Surrogate-model predictions

Crystal  Symmetry  System  Theory  Remark  Result
orthorhombic HfO2  Pca21, No. 29  H interstitial next to Re on the Hf site (H_{i}–Re_{Hf})  ML-estimated DFT-HSE06  shallow levels aren't counted  (−5/−4) thermodynamic transition level above the valence band edge 5.69 eV
corundum (Al2O3)  -  O interstitial next to Ca on the Al site (O_{i}–Ca_{Al})  surrogate DFT-HSE06  shallow levels aren't counted  (0/+1) thermodynamic transition level above the valence band edge 0.91 eV
β-Ga2O3  C2/m  Ag on Ga's site next to interstitial H  ML-predicted DFT-HSE06  shallow levels aren't counted  (−1/0) thermodynamic transition level above the valence band edge 1.56 eV